1. monoclinic CuKF$_{3}$ (space group C2/c): ML-r2SCAN and HSE06 ε(0) 6.52
2. Y2HfO5 (space group Pnma): ML-r2SCAN+U, with HSE06's ε∞ ε(0) 15.7
3. MgP2O5 (space group Cmcm): ML-PBEsol+U ε(0) 5.75
4. orthorhombic AgCaSb (space group Pnma): ML-DFT (r2SCAN) ε(0) 22.7